Surrogate-model predictions

{"compound": "tungsten carbide (10-10) (P-6m2)/cobalt aluminide (110) (Pm-3m) interface", "method": "estimated r²SCAN+rVV10", "work of separation [J/m²]": 4.64}